Mg2 Mn3 Ni1 O15 Si3 in P-1, at 300 K | ML-r²SCAN+U | κ$_L$ (isotopically pure): 6.0 W/m·K
Bi1 Rh1 Zr1 in P2$_1$3 | ML-r²SCAN | lattice contribution to the thermal conductivity at 300 K (directional average, single isotope per element, r2SCAN + BTE): 8.2 W/m·K
Ba3CeSn2O9 in P-3m1, at 300 K | ML-r²SCAN | κ$_L$ (isotopically pure): 4.4 W/m·K
As1 F1 Li1 O4 V1 in P-1, at 300 K | ML-r²SCAN+U | κ$_L$ (isotopically pure): 3.6 W/m·K
Ge1 Mg1 Na2 O4 in P3m1, at 300 K | ML-r²SCAN | κ$_L$ (isotopically pure): 7.9 W/m·K
Ca1 O4 Ru1 in P-1, at 300 K | ML-r²SCAN | κ$_L$ (isotopically pure): 3.23 W/m·K
Mg1 O3 Pt1 in R-3 | ML-r²SCAN | lattice contribution to the thermal conductivity at 300 K (directional average, single isotope per element, r2SCAN + BTE): 22.8 W/m·K
Ba2 Co2 Pt1 S6 in P2$_1$/c, temperature: 300 | ML-r²SCAN | lattice contribution to the thermal conductivity at 300 K (directional average, single isotope per element, r2SCAN + BTE): 1.28 W/m·K
Ba5Ca2Mg3Te4O6 in C2/m, at 300 K | ML-r²SCAN+rVV10 | κ$_L$ (isotopically pure): 2.21 W/m·K
Be1 K2 Sn1 Te4 in I-42m | ML-r²SCAN+rVV10 | lattice contribution to the thermal conductivity at 300 K (directional average, single isotope per element, r2SCAN + BTE): 1.58 W/m·K
C$_{17}$H$_{15}$NO$_4$S in P-1 | ML-r²SCAN | lattice contribution to the thermal conductivity at 300 K (directional average, single isotope per element, r2SCAN + BTE): 1.43 W/m·K
Al2 Ba1 S4 in I422, at 300 K | ML-r²SCAN+rVV10 | κ$_L$ (isotopically pure): 4.8 W/m·K
HgZn2S3 in Cc, at 300 K | ML-r²SCAN+rVV10 | κ$_L$ (isotopically pure): 2.05 W/m·K
Al10 As3 P2 Sb5 in I-42d, temperature: 300 | ML-r²SCAN+rVV10 | lattice contribution to the thermal conductivity at 300 K (directional average, single isotope per element, r2SCAN + BTE): 31.5 W/m·K
Y2NiB4O10 in P21/c, at 300 K | ML-r²SCAN | κ$_L$ (isotopically pure): 11.1 W/m·K
Ca7 Hg7 Pa2 Se20 Sr1 in R3m, at 300 K | ML-r²SCAN+rVV10 | κ$_L$ (isotopically pure): 0.59 W/m·K
As2 Os3 S4 in P2$_1$/c, at 300 K | ML-r²SCAN | κ$_L$ (isotopically pure): 23.8 W/m·K
Ge5 Li2 O13 Sr2 in P-1, temperature: 300 | ML-r²SCAN | lattice contribution to the thermal conductivity at 300 K (directional average, single isotope per element, r2SCAN + BTE): 1.18 W/m·K
P1 Rb1 Se3 in P2$_1$ | ML-r²SCAN+rVV10 | lattice contribution to the thermal conductivity at 300 K (directional average, single isotope per element, r2SCAN + BTE): 0.43 W/m·K
Be1 Li2 Si1 Te4 in I-42m, at 300 K | ML-r²SCAN | κ$_L$ (isotopically pure): 8.7 W/m·K
B7 Co1 Cs7 Ge1 Se22 in P2$_1$/c | ML-r²SCAN+rVV10 | lattice contribution to the thermal conductivity at 300 K (directional average, single isotope per element, r2SCAN + BTE): 0.33 W/m·K
MgBeAs2PN5O2 in P21/c, at 300 K | ML-r²SCAN | κ$_L$ (isotopically pure): 14.0 W/m·K
Ag3 Cs1 Pu2 S6 in P2 | ML-r²SCAN+rVV10 | lattice contribution to the thermal conductivity at 300 K (directional average, single isotope per element, r2SCAN + BTE): 0.73 W/m·K
Cu1 O10 Sn1 Te1 Ti3 in Amm2, at 300 K | ML-r²SCAN | κ$_L$ (isotopically pure): 4.9 W/m·K
Cs2Sc4O7 in C2/m, at 300 K | ML-r²SCAN | κ$_L$ (isotopically pure): 5.0 W/m·K
Sr2AuScO6 in Fm-3m, at 300 K | ML-r²SCAN | κ$_L$ (isotopically pure): 4.4 W/m·K
Al2 Ba1 O4 in P2$_1$/c, at 300 K | ML-r²SCAN | κ$_L$ (isotopically pure): 2.04 W/m·K
O1 Te1 Zn1 in P2$_1$3, temperature: 300 | ML-r²SCAN+rVV10 | lattice contribution to the thermal conductivity at 300 K (directional average, single isotope per element, r2SCAN + BTE): 1.20 W/m·K
Ag1 In1 O14 S4 in R3, temperature: 300 | ML-r²SCAN | lattice contribution to the thermal conductivity at 300 K (directional average, single isotope per element, r2SCAN + BTE): 0.59 W/m·K
Cs1 Nd1 O2 in Pnma, at 300 K | ML-r²SCAN | κ$_L$ (isotopically pure): 2.88 W/m·K
K2NaAl3Sn15 in P1, temperature: 300 | ML-r²SCAN+rVV10 | lattice contribution to the thermal conductivity at 300 K (directional average, single isotope per element, r2SCAN + BTE): 0.57 W/m·K
C17H15ClO2 in P21 | ML-r²SCAN | lattice contribution to the thermal conductivity at 300 K (directional average, single isotope per element, r2SCAN + BTE): 1.30 W/m·K